The (120) surface of RbLiTeO4 in I-4 was studied in ML-r2SCAN, where its predicted gap at face equals 3.14 eV.

a (001)-oriented DyBr$_3$ surface in Cmcm, orthorhombic was studied in ML-r2SCAN+rVV10 (remark: 4f levels left out), where its predicted gap at face equals 3.08 eV.

Within ML-r2SCAN+rVV10, a (112)-oriented Pb$_2$KCl$_5$ surface in I4/mcm, tetragonal is found to have a predicted gap at face of 3.99 eV.

Within ML-r2SCAN, the (032) surface of CH2N5Rb in Pc is found to have a predicted gap at face of 4.29 eV.

Within ML-r2SCAN, a (110)-oriented InZn$_2$AgS$_4$ surface in Pmn2$_1$, orthorhombic is found to have a predicted gap at face of 1.62 eV.

Within ML-r2SCAN, the (100) surface of RaAlF5 in P212121 is found to have a predicted gap at face of 7.07 eV.

Within ML-r2SCAN+rVV10, a (01$\bar{1}$)-oriented CdBaH$_2$Br$_2$O$_2$ surface in P$\bar{1}$, triclinic is found to have a predicted gap at face of 3.50 eV.

Within ML-r2SCAN+rVV10, a (110)-oriented Mg$_5$Te$_2$SeS$_5$ surface in I$\bar{4}$2m, tetragonal is found to have a predicted gap at face of 1.51 eV.

a (122)-oriented WBiCa$_2$SrO$_9$ surface in P$\bar{1}$, triclinic was studied in ML-r2SCAN, where its predicted gap at face equals 0.85 eV.

Within ML-r2SCAN+U, a (31$\bar{1}$)-oriented MoSrBa$_2$O$_6$ surface in C2/m, monoclinic is found to have a predicted gap at face of 2.12 eV.

Within ML-r2SCAN+rVV10, a (001)-oriented Pb$_2$HgLa$_4$Fr$_2$O$_{12}$ surface in P1, triclinic is found to have a predicted gap at face of 1.70 eV.

The (10-10) surface of BiRuPaO6 in P-31c was studied in ML-r2SCAN, where its predicted gap at face equals 0.07 eV.

a (11$\bar{2}$0)-oriented Zr$_2$Tl$_4$Si$_3$O$_{12}$ surface in R$\bar{3}$c, rhombohedral was studied in ML-r2SCAN, where its predicted gap at face equals 3.15 eV.

Within ML-r2SCAN, a (112)-oriented SrSb$_2$O$_6$ surface in Pnma, orthorhombic is found to have a predicted gap at face of 1.94 eV.

a (110)-oriented Nb$_2$MgO$_4$ surface in Pbcm, orthorhombic was studied in ML-r2SCAN, where its predicted gap at face equals 0.12 eV.

Within ML-r2SCAN, the (110) surface of RaCuNbS4 in I-4 is found to have a predicted gap at face of 1.65 eV.

a (10$\bar{1}$4)-oriented SnCdF$_6$ surface in R$\bar{3}$, rhombohedral was studied in ML-r2SCAN, where its predicted gap at face equals 3.95 eV.

The (110) surface of TiO2 in C2/m was studied in ML-r2SCAN, where its predicted gap at face equals 2.91 eV.

a (331)-oriented WLa$_6$N$_8$ surface in Fm$\bar{3}$m, cubic was studied in ML-r2SCAN, where its predicted gap at face equals 0.49 eV.

a (121)-oriented Fe$_3$Ba$_2$O$_8$ surface in P$\bar{1}$, triclinic was studied in ML-r2SCAN+U, where its predicted gap at face equals 0.92 eV.

Within ML-r2SCAN, a (001)-oriented C$_6$H$_9$ClN$_2$O$_2$ surface in C2/c, monoclinic is found to have a predicted gap at face of 3.35 eV.

a (0001)-oriented HgMg$_4$S$_5$ surface in R$\bar{3}$m, rhombohedral was studied in ML-r2SCAN+rVV10, where its predicted gap at face equals 1.10 eV.

The (110) surface of NaScGe2O6 in C2/c, #15 was studied in ML-r2SCAN+U, where its predicted gap at face equals 4.06 eV.

a (001)-oriented BaS$_3$ surface in P$\bar{4}$2$_1$m, tetragonal was studied in ML-r2SCAN, where its predicted gap at face equals 1.32 eV.